Approximate values from a learned model (not simulated directly):

tetragonal Mg2NiAl8 (space group P4/mmm) by ML-r2SCAN meta-GGA => transverse contraction ratio 0.278
cubic Fe3MnH (space group Pm-3m) by ML-r2SCAN meta-GGA => absolute DOS spin polarization at EF 62.3 %
triclinic Sr24GeIr7O48 (space group P1) by ML-r2SCAN meta-GGA => net magnetization 0.005 Bohr magnetons per atom
hexagonal Ca3Ag2PdIn3 (space group P-62m) by ML-r2SCAN meta-GGA => longitudinal wave velocity 3.62 km s⁻¹